MnSc2TeO8 [Cmmm, orthorhombic] by ML-r2SCAN+U (remark: without LO-TO splitting) => top zone-centre optical mode 783 cm⁻¹
PbMnSb2O5 [P21/c] by ML-r2SCAN+U (remark: without LO-TO splitting) => top zone-centre optical mode 683 cm⁻¹
Rb16Na8Cr7GaF48 [P2_1/m, monoclinic] by ML-r2SCAN+U (remark: without LO-TO splitting) => top zone-centre optical mode 599 cm⁻¹
YCuONb [P4/nmm] by ML-r2SCAN (remark: without LO-TO splitting) => top zone-centre optical mode 447 cm⁻¹
Gd4Cu6SbS10 [P-1] by ML-r2SCAN (remark: without LO-TO splitting) => top zone-centre optical mode 337 cm⁻¹
Y2Si2As2P9O3 [Imma, orthorhombic] by ML-r2SCAN (remark: without LO-TO splitting) => top zone-centre optical mode 729 cm⁻¹
TaCrGa3Mo2 [P6_3/mmc, hexagonal] by ML-r2SCAN (remark: without LO-TO splitting) => top zone-centre optical mode 317 cm⁻¹
Ba2Ti2BN5 [R-3m, rhombohedral] by ML-r2SCAN (remark: without LO-TO splitting) => top zone-centre optical mode 1407 cm⁻¹